Surrogate-model predictions (not calculations).

Crystal; Symmetry; Case; Theory; Remark; Result
SrHfO3/NaTaO3 on Sr0.5Pb0.5SnO3(001); -; -; an ML model of a dielectric-dependent hybrid + spin-orbit coupling; this method failed a lab check; valence band offset (SrHfO3 relative to NaTaO3) -0.46 eV
Lu contact to 6H-SiC(000-1); -; -; ML-r²SCAN with HSE06 band edges; this method failed a lab check; electron injection barrier 1.65 eV
ZnS(110) (F-43m) with a SnO2(110) (P42/mnm) overlayer; -; -; ML-r²SCAN+rVV10 with HSE06 band edges; -; valence band offset (SnO2 relative to ZnS) -1.90 eV
V(110)–bismite-structured Bi2O3(010) interface; -; -; ML-r²SCAN+rVV10; this method failed a lab check; reversible work per unit area to separate the interface into two free surfaces 3.40 J/m^2
a-Ge–Sb–S (51 at.% Ge, 20 at.% Sb and 29 at.% S); -; -; ML-r²SCAN+rVV10; a learned potential made the glass; volumetric mass density 4.66 g cm⁻³
Mg3CdNb2O9; P-3m1; -; ML-r2SCAN; -; hole effective mass 2.12 mₑ
F-43m CuI(110) on P3121 Te(10-10); -; -; ML-r²SCAN+rVV10 with HSE06 band edges; -; valence band offset (CuI relative to Te) -0.26 eV
BAs(110) (F-43m) with a PbZrO3(001) (Pbam) overlayer; -; -; ML-r²SCAN+rVV10 with HSE06 band edges; -; valence band offset (PbZrO3 relative to BAs) -2.10 eV
CaPd2In; I4, tetragonal; -; ML-PBEsol; -; heat of formation -0.63 eV per atom
Ba4Ti3O10; Fmm2, orthorhombic; Ta_{Ti} defect, growth conditions giving the lowest defect formation energy; ML-r²SCAN with HSE06 band edges; further charges may be stable; formation energy ΔEf with the Fermi level at the center of the bandgap -1.44 eV
MgMn2Al8Zn3Se4S16; F-43m, cubic; -; ML-r²SCAN+rVV10; without LO-TO splitting; highest Γ-point phonon frequency 428 cm^-1
Hf contact to H-terminated diamond(111); -; -; ML-r²SCAN with HSE06 band edges; this method failed a lab check; electron injection barrier 4.60 eV
Fm-3m NaF(100) on P-4m2 InGaAs2(100) [zincblende (110)], fit 2; -; -; ML-r²SCAN+rVV10 with HSE06 band edges; -; valence band offset (NaF relative to InGaAs2) -5.02 eV
CsLiSe2O7; P-1, triclinic; -; ML-r2SCAN; -; heat of formation -1.20 eV per atom
MoSe2(0001) (P63/mmc) with a SiC(110) (F-43m) overlayer; -; -; ML-r²SCAN+rVV10 with HSE06 band edges; -; valence band offset (SiC relative to MoSe2) -1.05 eV
K2Ta4O11; C2/m, monoclinic; -; ML-r2SCAN; -; average lattice thermal conductivity κL at 300 K without isotope scattering (Boltzmann transport equation, r2SCAN) 2.55 W/mK